{"compound": "crystalline Hf3WN4 on amorphous Al2O3", "method": "ML-r2SCAN meta-GGA", "remark": "a learned potential made the glass", "work of separation with slabs frozen at the interface geometry [J m⁻²]": 1.05}
{"compound": "a-Al2O3 with a largely disordered AlCu metal gate, with 7 interfacial O atoms per nm²", "method": "ML-r2SCAN meta-GGA", "remark": "a learned potential made the glass", "work of separation with slabs frozen at the interface geometry [J m⁻²]": 3.55}